ML estimates for possibly hypothetical materials.

Compound, Symmetry, Theory, Band gap E_g including spin-orbit coupling (r2SCAN) [eV]
KCs2AsBr6, "Fm-3m, no. 225", ML-r²SCAN + spin-orbit coupling, 2.97